Estimates for ideal, clean interfaces

With ML-r2SCAN+rVV10, we obtain for a film of TiB(001) [Pnma] on Tl2PtCl6(100) [Fm-3m] (remark: this method failed a lab check: work of separation) a work of separation of 1.8 J/m². Calculations on the C(110) (diamond type)/Ca(111) interface with ML-r2SCAN+rVV10 (remark: this method failed its lab check) yield a work of separation of 3.07 J/m².